- rutile RuO2 (110)/cubic GaAs (111)B: ML-r2SCAN+rVV10 (remark: this method failed a lab check) work of separation 1.50 J/m2
- Cmcm BaPd(010) on I4/mmm Ba2HfS4(001): ML-r2SCAN+rVV10 (remark: this method failed a lab check) work of separation 0.63 J/m2
- Im-3m W(110) on Pbcn V2C(110): ML-r2SCAN+rVV10 (remark: this method failed a lab check) work of separation 5.33 J/m2
- P-3m1 Ge2As2Te5(0001) on Cmc21 Si2N2O(110): ML-r2SCAN+rVV10 (remark: this method failed a lab check) work of separation 0.54 J/m2
- I4/m Nb5Se4(110) on P63/mmc Ti(0001): ML-r2SCAN+rVV10 (remark: this method failed a lab check) work of separation 2.63 J/m2
- cubic TiRu (111)/cubic Ge (110), fit 3: ML-r2SCAN+rVV10 (remark: this method failed a lab check) work of separation 3.70 J/m2
- bcc K (110)/CsCl-type NdCd (110): ML-r2SCAN+rVV10 (remark: this method failed a lab check) work of separation 0.68 J/m2
- P63/mmc Tm(0001) on R-3m RbHoSe2(10-14): ML-r2SCAN+rVV10 (remark: this method failed a lab check) work of separation 1.01 J/m2
- hexagonal InGaO3 (0001)/fcc Cu (111), fit 3: ML-r2SCAN+rVV10 (remark: this method failed a lab check) work of separation 1.41 J/m2
- Pnma MgB4(100) on Fd-3m MgAl2O4(111): ML-r2SCAN+rVV10 (remark: this method failed a lab check) work of separation 2.88 J/m2
- cubic Ir (111)/hexagonal Ta2GaC (0001): ML-r2SCAN+rVV10 (remark: this method failed a lab check) work of separation 6.74 J/m2
- MAX-phase Ti2AlN (0001)/orthorhombic Si2N2O (110): ML-r2SCAN+rVV10 (remark: this method failed a lab check) work of separation 3.14 J/m2